Crystal & Symmetry & Functional & Result \\
\hline
La8MoIr3Pt5 & No. 123 & ML-r2SCAN & plasma energy 3.48 eV \\
Ho3InO & No. 139 & ML-r2SCAN & plasma energy 2.80 eV \\
La2Zn3Ir6Pt & No. 11 & ML-r2SCAN & plasma energy 2.64 eV \\
ScZrRuRh & No. 99 & ML-r2SCAN & plasma energy 3.56 eV \\
V15Co & Pm-3m & ML-r2SCAN & plasma energy 5.55 eV \\
Sn9Ge3Te4S8 & No. 221 & ML-r2SCAN+rVV10 & plasma energy 0.88 eV \\
La3Zn3Ag2Au & No. 139 & ML-r2SCAN & plasma energy 3.65 eV \\
TiPt7Sb2P2 & No. 139 & ML-r2SCAN & plasma energy 4.05 eV \\
SrMg2ZnPt & No. 107 & ML-r2SCAN & plasma energy 5.36 eV \\
Ta6V9Rh10W15 & Pmm2 & ML-r2SCAN & plasma energy 3.39 eV \\
Sn2Bi & No. 166 & ML-r2SCAN & plasma energy 2.64 eV \\
Mg2Cu5Ga & Cm & ML-r2SCAN & plasma energy 6.87 eV \\
Y4PS3 & Pm-3m & ML-r2SCAN & plasma energy 5.83 eV \\
SrCoSn & No. 189 & ML-r2SCAN & plasma energy 1.71 eV \\
CaYAuIn & Pmmm & ML-r2SCAN & plasma energy 4.59 eV \\
Fe4Ni5Ir2Pt6 & C2/m & ML-r2SCAN & plasma energy 3.92 eV \\
inverse perovskite Ce3InN & - & ML-r2SCAN & plasma energy 2.12 eV \\
Au2Zn2Ga & Pmmn & ML-r2SCAN & plasma energy 7.32 eV \\
Zr2Mn2Ge5Te9 & No. 191 & ML-r2SCAN+rVV10 & plasma energy 1.52 eV \\
Mg3Rh2Ag & No. 65 & ML-r2SCAN & plasma energy 4.92 eV \\
SrLaGe3Au6 & Pmmn & ML-r2SCAN & plasma energy 3.56 eV \\
BaCaAl3Ga3P & P4mm & ML-r2SCAN & plasma energy 4.18 eV \\
Ba2Pt6GaP & No. 166 & ML-r2SCAN & plasma energy 2.18 eV \\
Ca4Ir7P6 & No. 229 & ML-r2SCAN & plasma energy 2.48 eV \\
Ba2Pd3Ge5 & No. 72 & ML-r2SCAN & plasma energy 3.22 eV \\
Ni3As & No. 82 & ML-r2SCAN & plasma energy 2.63 eV \\
BaSi2ZnSn & No. 119 & ML-r2SCAN & plasma energy 3.72 eV \\
SrSnP & No. 129 & ML-r2SCAN+rVV10, from the Fermi surface & average plasma frequency 4.12 eV \\
Hf2ZrRu3 & No. 123 & ML-r2SCAN & plasma energy 4.29 eV \\
Cr3NiAs4 & P4/mmm & ML-r2SCAN & plasma energy 3.74 eV \\
CrTeSe3O & C2/m & ML-r2SCAN+rVV10 & plasma energy 2.23 eV \\
Au2IrGa & No. 38 & ML-r2SCAN & plasma energy 5.07 eV \\